- amorphous Si23As15Se26Te36: ML-r2SCAN+rVV10 (remark: a learned potential made the glass) mass density 4.23 g/cm3
- BiSbTe3 (Pnma): ML-HSE06+D3 estimated band gap 0.83 eV
- Ge1 Hf3 O8 (I-4): ML-r2SCAN, quasi-harmonic to first order mean linear thermal expansion coefficient at 300 K from r2SCAN 6.3 ppm/°C
- Br16 Cl8 Cs4 Hg9 Tl2 (P1): ML-r2SCAN+rVV10 bulk modulus 13.7 GPa
- Be1 O6 Pb2 W1 (Pnma): ML-r²SCAN hole effective mass 1.56 m_0
- amorphous Hf59Co41 oxide: ML-r2SCAN+rVV10 (remark: a learned potential made the glass) E 133 GPa
- amorphous Al79Ti21 oxide: ML-r2SCAN+rVV10 (remark: a learned potential made the glass) E 156 GPa
- Au2 Bi1 Ca10 Ga6 Ni2 (Amm2): ML-r²SCAN electron-phonon resistivity at 300 K 67 μΩ-cm
- Ca3 O4 (P42/mbc), F_i: an ML model of the study of a defect (r2SCAN, against HSE06's band edges) (remark: further charges may be stable) formation energy of the defect with the Fermi level at mid-gap, under growth conditions that favour it -0.03 eV
- In in an hcp Co matrix (T = 650 K): ML-r²SCAN grain-boundary segregation free energy ΔG_seg -0.59 eV
- Ta3Sn contact to CdS (0001): ML-r2SCAN with HSE06 band edges (remark: this method failed a lab check) Schottky barrier Φ_n -0.04 eV
- GaPO4 (01−12) (berlinite type) covered by La (001): ML-r2SCAN+rVV10 with HSE06 band edges Schottky barrier Φ_n 1.67 eV
- ordered GeSe0.5S0.5 (P21/m), temperature: 300: ML-r2SCAN+rVV10 isotopically pure average lattice thermal conductivity at 300 K (r2SCAN, BTE) 4.4 W m⁻¹ K⁻¹
- amorphous SiLaOxNy (Si:La = 53:47, O:N = 90:10): an ML model of a learned potential mass density 4.55 g/cm3
- PbTiO3/LaScO3 heterojunction on SrZr0.75Sn0.25O3(001): an ML model of a dielectric-dependent hybrid + spin-orbit coupling (remark: this method failed a lab check) E_v(first layer) - E_v(second layer) 1.08 eV
- Al3 Ni8 Sc2 Si1 Zr2 (P1): ML-r²SCAN estimated band gap 0.00 eV